Estimated by a model fitted to DFT

ML-estimated r2SCAN+rVV10 predicts that Cs2S(100) covered by 4H SiC(11-20) has an ideal work of separation of 0.56 J/m².
ML-estimated r2SCAN+rVV10 predicts that Pm(0001) covered by WN(0001) has an ideal work of separation of 4.54 J/m².
ML-estimated r2SCAN+rVV10 gives KAlF4(102) covered by Ni2Ge(001) (remark: this method failed a lab check: work of separation) an ideal work of separation of 0.38 J/m².
ML-estimated r2SCAN+rVV10 predicts that Fm-3m Au(111) on Fm-3m Al(110) has an ideal work of separation of 2.49 J/m².
ML-estimated r2SCAN+rVV10 gives ScGe2(001) covered by Ir3Si4(100) an ideal work of separation of 2.55 J/m².
ML-estimated r2SCAN+rVV10 gives BaBr2(001) covered by Er(0001) (remark: this method failed a lab check: work of separation) an ideal work of separation of 0.74 J/m².
ML-estimated r2SCAN+rVV10 gives FePt(101) covered by Ni3C(10-14) an ideal work of separation of 3.79 J/m².
ML-estimated r2SCAN+rVV10 predicts that trigonal La2O3(0001) covered by Mo3Si(110) (remark: this method failed a lab check: work of separation) has an ideal work of separation of 1.83 J/m².
ML-estimated r2SCAN+rVV10 predicts that CoGe(001) covered by HfB2(0001) has an ideal work of separation of 4.62 J/m².
ML-estimated r2SCAN+rVV10 predicts that Ag2O3(010) covered by Xe(111) has an ideal work of separation of 0.31 J/m².
ML-estimated r2SCAN+rVV10 predicts that I4/mcm CuAl2(110) on P63/mmc Re(0001) has an ideal work of separation of 4.46 J/m².
ML-estimated r2SCAN+rVV10 gives Ir2P(100) covered by LaPb3(100) an ideal work of separation of 3.16 J/m².
ML-estimated r2SCAN+rVV10 predicts that I41/amd Sn(110) on P-3m1 CaCd2P2(10-11) (remark: this method failed a lab check: work of separation) has an ideal work of separation of 0.67 J/m².
ML-estimated r2SCAN+rVV10 predicts that R-3m RbTmS2(10-14) on C2/c VS4(11-1) has an ideal work of separation of 0.38 J/m².
ML-estimated r2SCAN+rVV10 predicts that Cd(0001) on a WB(112) substrate (remark: this method has passed no lab check, and failed one on pairs that react) has an ideal work of separation of 1.74 J/m².
ML-estimated r2SCAN+rVV10 gives Mg4Ta2O9(0001) covered by PdAs2(111) (remark: this method failed a lab check: work of separation) an ideal work of separation of 0.85 J/m².
ML-estimated r2SCAN+rVV10 predicts that Al(111) covered by Nb3Ge(111) has an ideal work of separation of 3.33 J/m².
ML-estimated r2SCAN+rVV10 predicts that RbNdSe2(10-14) covered by Xe(110) has an ideal work of separation of 0.13 J/m².
ML-estimated r2SCAN+rVV10 gives LuS(100) covered by Ir2Si(001) an ideal work of separation of 2.84 J/m².
ML-estimated r2SCAN+rVV10 gives Nb5Si3(100) covered by TiSi(210) an ideal work of separation of 3.6 J/m².
ML-estimated r2SCAN+rVV10 gives ZnSe(110) covered by Ga2AsP(112) [zincblende (110)] an ideal work of separation of 1.44 J/m².
ML-estimated r2SCAN+rVV10 predicts that P63/mcm Zr5Si3(10-10) on Cmcm ZrSi(010) has an ideal work of separation of 3.46 J/m².
ML-estimated r2SCAN+rVV10 gives P63/mmc Be(0001) on Pm-3m Ba3SnO(110) an ideal work of separation of 1.24 J/m².
ML-estimated r2SCAN+rVV10 predicts that Mo3Al2C(110) covered by NbIr3(110) has an ideal work of separation of 5.55 J/m².
ML-estimated r2SCAN+rVV10 predicts that LuS(100) covered by Bi2Ir2O7(100) has an ideal work of separation of 3.1 J/m².
ML-estimated r2SCAN+rVV10 predicts that PtSn(10-11) covered by PtSi(100) has an ideal work of separation of 2.6 J/m².
ML-estimated r2SCAN+rVV10 gives Rh(001) on BeAl2O4(100) (olivine structure) (remark: this method failed a lab check: a work of adhesion's change between two substrates) an ideal work of separation of 1.98 J/m².
ML-estimated r2SCAN+rVV10 gives Re(0001) on a CaMoO4(001) substrate (remark: this method failed a lab check: a work of adhesion's change between two substrates) an ideal work of separation of 1.09 J/m².
ML-estimated r2SCAN+rVV10 gives TeO2(110) covered by RbDyO2(10-14) an ideal work of separation of 1.2 J/m².
ML-estimated r2SCAN+rVV10 gives Sr(001) on a ZnWO4(010) substrate (remark: this method failed a lab check: a work of adhesion's change between two substrates) an ideal work of separation of 1.36 J/m².
ML-estimated r2SCAN+rVV10 predicts that Th(111) covered by NiSi(111) has an ideal work of separation of 3.63 J/m².
ML-estimated r2SCAN+rVV10 gives NiAl(111) covered by NbB2(0001) an ideal work of separation of 4.63 J/m².